Estimates, from a fitted model

For each compound: ML-estimated C_11 [GPa]; ML-estimated enthalpy of formation [eV/atom]; ML-estimated volume per atom [Å³]; ML-estimated thermal conductivity [W/(m K)]
Ti2Dy2S7 135, -1.85, 19.8, 0.94
Ta0.4Co0.6 340, -0.24, 13.3, 10.2
Si0.89Ge0.11 153, -0.05, 20, 33.3
Fe1.52Ta2.48 364, -0.11, 15.2, 10.7
Mo5GeC2 434, -0.16, 12.8, 15.9
Pr3AsSe3 119, -2.03, 27, 1.46
MgGeS3 104, -0.97, 21, 2.36
Au3Ge 151, 0.01, 17.0, 24.8
Gd2PdAl4Ge2 139, -0.74, 19.7, 14.4
Nb2CuPb3O9 166, -2.00, 13.4, 1.46
ScW2B2C (space group I4/mmm) 482, -0.55, 11.2, 31.1
ordered K1.5Cs0.5CrO4 49.6, -2.10, 17.8, 1.47
CeIn2Si2 109, -0.41, 24, 18.5
Sr3IrF10 91, -3.33, 14.2, 1.38
RbI0.3Br0.7 29.7, -1.93, 43, 1.77
Ge2Os 312, -0.10, 15.5, 6.1
AlCo2O 301, -1.13, 10.2, 24.7
Zr2ZnLa7 53, -0.12, 32, 6.0
Mg0.98Sn0.02O2H2 157, -1.91, 8.3, 14.3
DyRh2In2 156, -0.66, 19.9, 28.7
TiC0.864O0.096 498, -1.13, 10.5, 32.8